AgMg(110) coating on VB(111) by ML-r²SCAN+rVV10 (remark: this method failed a lab check) → work of separation 2.59 J/m²
W(110) coating on KCl(001) by ML-r²SCAN+rVV10 (remark: this method failed a lab check) → work of separation 0.41 J/m²
Zr(0001) coating on Sr-terminated SrHfO3(010) by ML-r²SCAN+rVV10 (remark: this method failed a lab check) → work of separation 1.53 J/m²
Ir(111) coating on RuSi(110) by ML-r²SCAN+rVV10 (remark: this method failed a lab check) → work of separation 4.57 J/m²
CuPd(110) coating on PdSi(011) by ML-r²SCAN+rVV10 (remark: this method failed a lab check) → work of separation 3.32 J/m²
CuZn(110) coating on TiO2-terminated SrTiO3(001) by ML-r²SCAN+rVV10 (remark: this method failed a lab check) → work of separation 0.94 J/m²
TiN(001) coating on CaO(001) by ML-r²SCAN+rVV10 (remark: this method failed a lab check) → work of separation 0.63 J/m²
Sn(100) on BiOCl(001) (matlockite structure) by ML-r²SCAN+rVV10 (remark: this method failed a lab check) → work of separation 0.30 J/m²
Ir(001) coating on YTaO4(010) by ML-r²SCAN+rVV10 (remark: this method failed a lab check) → work of separation 1.08 J/m²
Cu(001) on WSi-ended W5Si3(110) (W5Si3 structure) by ML-r²SCAN+rVV10 (remark: this method failed a lab check) → work of separation 3.89 J/m²
NiAl(110) on MoN(10−10) (δ-MoN structure) by ML-r²SCAN+rVV10 (remark: this method failed a lab check) → work of separation 2.35 J/m²
K(110) coating on PbO(001) by ML-r²SCAN+rVV10 (remark: this method failed a lab check) → work of separation 0.19 J/m²
Al3Sc(111) coating on MoO2(−101) by ML-r²SCAN+rVV10 (remark: this method failed a lab check) → work of separation 2.26 J/m²
Ti(0001) on HfSi(111) (FeB structure) by ML-r²SCAN+rVV10 (remark: this method failed a lab check) → work of separation 3.98 J/m²
Ni(001) coating on ZnTiO3(0001) by ML-r²SCAN+rVV10 (remark: this method failed a lab check) → work of separation 1.49 J/m²
Cu(001) coating on PdCoO2(01−12) by ML-r²SCAN+rVV10 (remark: this method failed a lab check) → work of separation 2.21 J/m²
Ni(001) coating on Al-terminated Ta2AlC(0001) by ML-r²SCAN+rVV10 (remark: this method failed a lab check) → work of separation 4.75 J/m²
Pb(111) coating on KBr(110) by ML-r²SCAN+rVV10 (remark: this method failed a lab check) → work of separation 0.26 J/m²
Rh(001) coating on ZnTiO3(0001) by ML-r²SCAN+rVV10 (remark: this method failed a lab check) → work of separation 1.43 J/m²
La(001) coating on V-terminated VB2(0001) by ML-r²SCAN+rVV10 (remark: this method failed a lab check) → work of separation 2.94 J/m²
Os(0001) coating on S-terminated Ti2SC(0001) by ML-r²SCAN+rVV10 (remark: this method failed a lab check) → work of separation 2.41 J/m²
CuPd(110) coating on Ta2C(01−11) by ML-r²SCAN+rVV10 (remark: this method failed a lab check) → work of separation 3.81 J/m²
Ga(010) coating on N-terminated Ta2N(0001) by ML-r²SCAN+rVV10 (remark: this method failed a lab check) → work of separation 1.51 J/m²
RuAl(110) coating on Ti2N(110) by ML-r²SCAN+rVV10 (remark: this method failed a lab check) → work of separation 3.69 J/m²